Machine-learning estimates (not simulated directly)

Co₆Gd₂Ba₂B₆Br (#38)
functional: ML-r²SCAN+rVV10
incompressibility: 82 GPa

amorphous Sn₂₀.₅Zn₇.₉Si₇.₆O₆₄
functional: ML-r²SCAN+rVV10
remark: a learned potential made the glass
Young's modulus: 105 GPa

Cd₀.₆₂₅Mg₀.₃₇₅Te/Hg₀.₆₂₅Zn₀.₃₇₅Te heterojunction on CdTe(001)
functional: ML-HSE06 with spin–orbit coupling
remark: this method failed a lab check
valence band discontinuity ΔE_v (positive if higher in Cd₀.₆₂₅Mg₀.₃₇₅Te): -0.6 eV

CoTl₃Te₂O₄ (#5)
functional: ML-r²SCAN+rVV10
formation enthalpy: -0.8 eV/atom

In₀.₇₅Ga₀.₂₅As/In₀.₄₃₇₅Al₀.₅Ga₀.₀₆₂₅As₀.₆₈₇₅P₀.₃₁₂₅ heterojunction on GaAs(001)
functional: ML-HSE06 with spin–orbit coupling
remark: this method failed a lab check
conduction band discontinuity ΔE_c (positive if higher in In₀.₄₃₇₅Al₀.₅Ga₀.₀₆₂₅As₀.₆₈₇₅P₀.₃₁₂₅): 0.8 eV

MoTl₂CsF₆ (100) surface (#225)
functional: ML-r²SCAN+U
IP: 4.5 eV

AlMgPO (100) surface (#33)
functional: ML-r²SCAN
IP: 5.0 eV

ZnMgSe₂ (#31), Zn-site Ba (BaZn)
functional: ML-r²SCAN+rVV10 with HSE06 band edges
remark: further charges may be stable
charge-state transition level (0/+) referenced to the VBM: 0.2 eV

AgZr₃Mg₂ (001) surface (#129)
functional: ML-RPBE
DFT-RPBE adsorption energy E_ads of O: -1.6 eV

GaLiSi (#194)
functional: ML-r²SCAN+U
remark: without LO-TO splitting
ω_max(Γ): 384 cm^-1

amorphous Zr₁₈Si₁₁.₉La₄.₁O₆₆
functional: ML-r²SCAN+rVV10
remark: a learned potential made the glass
Young's modulus: 100 GPa

Al₈SbAs₇ (#1), As and Sb on each other's sites, charge: 0
functional: ML-r²SCAN
E_f (close antisite pair): -0.2 eV

two-layer MnAs₂S₄ slab
functional: ML-r²SCAN+rVV10
remark: this method failed a lab check
work of adhesion: 0.30 J/m2

GaZn₃Mg₂ (0001) surface (#166)
functional: ML-RPBE
DFT-RPBE adsorption energy E_ads of H: 0.3 eV

α-In₂Se₃ monolayer (octahedral In down) on a Sc(0001) electrode
functional: ML-r²SCAN+rVV10 with HSE06 band edges
remark: this method failed a lab check
electron injection barrier: 0.1 eV

Ti4ZrN2 (Cmcm), (010) surface
functional: ML-RPBE
DFT-RPBE adsorption energy E_ads of S: -3.5 eV

MnBe3B4 (Pm), Be and Mn on each other's sites, charge: 0
functional: ML-r²SCAN
E_f (close antisite pair): 0.9 eV

WCrNdNaO₈ (001) surface (#5), from the bulk band edges
functional: ML-HSE06
remark: 4f levels left out
IP: 8.4 eV

V₂₄Bi₇AsO₇₂ (301̄) surface (#5)
functional: ML-r²SCAN
hydrogen adsorption energy calculated with the r²SCAN functional: -1.1 eV

Ba3LuYS6 (R-3c)
functional: ML-r²SCAN+rVV10
directionally averaged lattice thermal conductivity κ_l at 300 K for a monoisotopic composition (Peierls–Boltzmann equation, r2SCAN): 2.5 W/m·K

In0.1875Al0.8125As0.125Sb0.875/Al0.875Ga0.125As on InAs(001)
functional: ML-HSE06 with spin–orbit coupling
remark: this method failed a lab check
conduction band discontinuity ΔE_c (positive if higher in Al₀.₈₇₅Ga₀.₁₂₅As): -0.6 eV

cesium tetrachloromercurate (#18)
functional: ML-r²SCAN+rVV10
effective hole mass: 3.0 m₀

monolayer α-In2Se3 (tetrahedral In down) on Ru(0001)
functional: ML-r²SCAN+rVV10 with HSE06 band edges
remark: this method failed a lab check
electron injection barrier: 0.1 eV

amorphous silicon-arsenic-sulfur (10 at.% Si, 28 at.% As and 62 at.% S)
functional: ML-r²SCAN+D3
remark: a learned potential made the glass
formation energy: -0.2 eV/atom

Pd₇Fe₇Al₂Nb₄ (#160)
functional: ML-PBEsol
incompressibility: 207 GPa

amorphous SiO₂/HfO₂ interface modified by an oxide layer of 50 at.% Eu and 50 at.% Sn on a cation basis
functional: ML-r²SCAN
remark: a learned potential made the glass; this method failed a lab check; the HfO2 is largely crystalline
ΔV_T: -0.24 V

amorphous Ta₁₈.₅Lu₁₀.₂Si₃.₂O₆₈.₁
functional: ML-r²SCAN
remark: a learned potential made the glass
zero-frequency dielectric constant: 15

SrSiO₃(101̄) contacted by Tm(0001)
functional: ML-r²SCAN+rVV10 with HSE06 band edges
remark: this method failed a lab check; 4f levels left out
electron injection barrier: 1.0 eV

amorphous germanium-tellurium-selenium (39 at.% Ge, 53 at.% Te and 8 at.% Se)
functional: ML-r²SCAN
remark: a learned potential made the glass
zero-frequency dielectric constant: 26

Mo₂₂Ni₂Ti₂La (#44)
functional: ML-PBEsol with spin–orbit coupling
ρ(300 K): 56 uOhm cm

amorphous Si₃₁.₇Mg₂.₄O₆₅.₉
functional: ML-r²SCAN
remark: a learned potential made the glass
formation energy: -2.9 eV/atom

Zr₂KN₃ (0001) surface (#194)
functional: ML-r²SCAN
γ_surf: 0.9 J/m2